ML estimates for possibly hypothetical materials (not simulated directly):

ML-r2SCAN shifted to the HSE06 gap run on Na2Ga2As2O7 (#146) finished: n⊥c (λ = 589 nm) = 1.74
ML-r2SCAN+U shifted to the HSE06 gap run on ScTaO3 (P1) finished: 589 nm absorption coefficient due to k-conserving transitions = 5.5 per μm
ML-r2SCAN+rVV10 run on SrF2(111)/Mg3P2(110) junction finished: interface dipole = -1.43 eV
ML-DFT-r2SCAN run on PtIn2 (#70) finished: product of resistivity and electron mean free path along the most favourable axis = 12.1 ×10⁻¹⁶ Ω m²